Estimated by a model fitted to DFT

We ran ML-predicted r2SCAN on Zn migration by the vacancy mechanism in ZrO2 (space group P21/c) (monoclinic, on Zr's site, paired with a vacancy of Zr, charge -4) and found that its long-range migration barrier is 2.52 eV.

When W_i carrying total charge +1 in Si (space group Fd-3m) (diamond-cubic) is calculated with surrogate HSE06, the hopping barrier for long-range diffusion is 1.88 eV.

When the -2 state of substitutional Ba on the Zn sublattice diffusing with a Zn vacancy in ZnS (space group F-43m) (zinc-blende) is calculated with ML-estimated HSE06, the migration barrier is 1.85 eV.

We ran estimated HSE06 on P on interstitial sites, q = -1 in germanium and found that its migration energy is 0.69 eV.

We ran surrogate HSE06 on mobile interstitial Te with charge -2 in GeO2 (space group P3121) (α-quartz) and found that its hopping barrier for long-range diffusion is 0.63 eV.

We ran ML-estimated r2SCAN on Mn(Ga) diffusing via V(Ga) in charge state -3 in Ga2O3 (space group C2/m) (β-phase) and found that its kinetic barrier to long-range diffusion is 2.07 eV.

We ran surrogate HSE06 on interstitially diffusing As, q = +5 in Y3Al5O12 (garnet) and found that its energy barrier for diffusion (excluding formation) is 1.69 eV.

We ran estimated r2SCAN on N atom at an interstitial site carrying total charge +3 in HfO2 (polar orthorhombic) and found that its migration barrier is 0.93 eV.

When the Sc_C-V_C pair carrying total charge -2 in diamond is calculated with ML-HSE06, the rate-limiting migration barrier is 7.97 eV.

We ran ML-estimated HSE06 on S interstitial carrying total charge +2 in SiO2 (space group P3221) (α-quartz) and found that its migration barrier is 0.98 eV.

When interstitial Al carrying total charge +1 in InP (zinc-blende) is calculated with ML-estimated r2SCAN, the energy barrier for diffusion (excluding formation) is 1.22 eV.

When the +2 state of mobile interstitial Co in bulk hexagonal BN is calculated with estimated HSE06, the kinetic barrier to long-range diffusion is 0.48 eV.

When W(i)^+1 in GaP (space group F-43m) (zinc-blende) is calculated with ML-predicted r2SCAN, the kinetic barrier to long-range diffusion is 1.13 eV.

When interstitial vanadium diffusion in zinc blende ZnTe (3+ charge state) is calculated with estimated r2SCAN meta-GGA, the migration barrier is 1.27 eV.

We ran estimated r2SCAN on As_Ti bound to a nearest-neighbour Ti vacancy in TiN (space group Fm-3m) (rock-salt) and found that its diffusion barrier is 3.43 eV.

When interstitial Sr with charge +2 in Y2O3 (bixbyite) is calculated with surrogate r2SCAN, the migration energy is 1.77 eV.

We ran estimated HSE06 on Ta_i [+3] in WSe2 (bulk 2H) and found that its activation energy for migration is 1.63 eV.

When W in interstitial configuration [+2] in anatase TiO2 is calculated with ML-estimated r2SCAN, the activation energy for migration is 1.82 eV.

When interstitial Co [0] in CaF2 (space group Fm-3m) (fluorite-type) is calculated with estimated r2SCAN, the migration barrier is 0.98 eV.

We ran ML-estimated r2SCAN on Se on interstitial sites, q = 0 in HfZrO4 (ordered ferroelectric) and found that its energy barrier for diffusion (excluding formation) is 0.93 eV.

When interstitially diffusing Pt [+2] in Sc2O3 (bixbyite) is calculated with estimated HSE06, the migration barrier is 1.89 eV.

When interstitially diffusing Ti in the +2 charge state in ZnO (space group P63mc) (wurtzite) is calculated with ML-estimated r2SCAN, the migration barrier is 1.13 eV.

When the interstitial Ta atom in charge state -1 in WS2 (space group P63/mmc) (bulk 2H) is calculated with ML-r2SCAN, the long-range migration barrier is 1.58 eV.

When interstitial Mn atoms with charge +1 in Si3N4 (β-phase) is calculated with surrogate r2SCAN, the long-range migration barrier is 0.19 eV.

We ran ML-predicted HSE06 on W interstitial carrying total charge +6 in litharge-type SnO and found that its migration energy is 1.64 eV.

When gallium migration by the vacancy mechanism in Ag (space group Fm-3m) (fcc, on Ag's site, paired with a vacancy of Ag) is calculated with surrogate r2SCAN, the migration enthalpy is 0.58 eV.

We ran surrogate HSE06 on the -2 state of C_int in SnO2 (space group P42/mnm) (rutile) and found that its migration energy is 1.64 eV.

When Hf_i, q = +1 in Al2O3 (space group C2/m) (θ-phase) is calculated with ML-r2SCAN, the rate-limiting migration barrier is 1.47 eV.

When N_i in the -3 charge state in LaAlO3 (space group R-3c) (rhombohedral) is calculated with ML-predicted r2SCAN, the diffusion barrier is 1.7 eV.

We ran estimated r2SCAN on the interstitial I atom in charge state -1 in hafnon, HfSiO4 and found that its migration barrier is 0.32 eV.